Machine-learning estimates, not calculations

## rutile GeO2 (P42/mnm), P on O's site next to Sc on Ge's site
ML-estimated HSE06 hybrid DFT results
remark: shallow levels aren't counted
ε(-1/-2) − Ev: 2.8 eV

## hexagonal La2O3, N-on-O substitution next to a Zn-on-La substitution
surrogate HSE06 hybrid DFT results
remark: shallow levels aren't counted
ε(-2/-4) − Ev: 5 eV

## ZrSiO4 (I41/amd), Li on Si's site next to interstitial H
estimated HSE06 hybrid DFT results
remark: shallow levels aren't counted
ε(+2/+1) − Ev: 0.62 eV

## wurtzite GaN (P63mc), Li on Ga's site next to P on Ga's site
surrogate HSE06 hybrid DFT results
remark: shallow levels aren't counted
ε(+1/0) − Ev: 0.52 eV

## α-Al2O3, B-on-Al substitution next to a missing O atom
estimated HSE06 hybrid DFT results
remark: shallow levels aren't counted
ε(-2/-4) − Ev: 7.98 eV

## 4H-SiC (P63mc), Cl on Si's site next to O on C's site
surrogate HSE06 hybrid DFT results
remark: shallow levels aren't counted
ε(+1/0) − Ev: 2.02 eV

## alpha-quartz SiO2, I-on-O substitution next to a Sn-on-Si substitution
surrogate HSE06 hybrid DFT results
remark: shallow levels aren't counted
ε(0/-1) − Ev: 6.61 eV

## baddeleyite (ZrO2), Si-on-O substitution next to F at an interstitial site
ML-estimated HSE06 hybrid DFT results
remark: shallow levels aren't counted
ε(+1/0) − Ev: 3.21 eV

## ZrHfO4 (No. 7), Al-on-Zr substitution next to a Li-on-Zr substitution, chemically ordered alloy
estimated HSE06 hybrid DFT results
remark: shallow levels aren't counted
ε(-2/-4) − Ev: 2.07 eV

## monoclinic HfO2 (P21/c), Sc on Hf's site next to interstitial Co
surrogate HSE06 hybrid DFT results
remark: shallow levels aren't counted
ε(+1/0) − Ev: 3.1 eV

## ZnGaInO4 (No. 10), Zr-on-In substitution next to a missing O atom, chemically ordered alloy
ML-HSE06 hybrid DFT results
remark: shallow levels aren't counted
ε(+3/+1) − Ev: 2.42 eV

## β-Ga2O3 (No. 12), Mo-on-Ga substitution next to a Mo-on-Ga substitution
ML-estimated HSE06 hybrid DFT results
remark: shallow levels aren't counted
ε(+3/+2) − Ev: 1.71 eV

## wurtzite AlN (P63mc), As on N's site next to N on Al's site
surrogate HSE06 hybrid DFT results
remark: shallow levels aren't counted
ε(-1/-2) − Ev: 3.76 eV

## ZnO, F-on-O substitution next to Ni at an interstitial site
ML-estimated HSE06 hybrid DFT results
remark: shallow levels aren't counted
ε(+3/+2) − Ev: 0.32 eV

## Si, substitutional Al next to vanadium at an interstitial site
ML-predicted HSE06 hybrid DFT results
remark: shallow levels aren't counted
ε(+1/0) − Ev: 0.88 eV

## 2H-MoS2 (P63/mmc), As on S's site next to C on S's site
ML-estimated HSE06 hybrid DFT results
remark: shallow levels aren't counted
ε(-1/-2) − Ev: 1.3 eV